Estimates for ideal, clean interfaces

Fd-3m Lu2Ti2O7(100)/Fd-3m Y2Ti2O7(100) by estimated r²SCAN+rVV10 → interfacial work of separation 1.72 J/m²
Im-3m Fe(100)/Fm-3m PbS(110) by estimated r²SCAN+rVV10 (remark: this method failed a lab check: work of separation) → interfacial work of separation 1.88 J/m²
P63mc CdS(10-10)/Pnma BaCl2(001) by estimated r²SCAN+rVV10 → interfacial work of separation 0.44 J/m²
P4/mmm MnPt(101)/R-3m RbLaS2(10-14) by estimated r²SCAN+rVV10 (remark: this method failed a lab check: work of separation) → interfacial work of separation 1.09 J/m²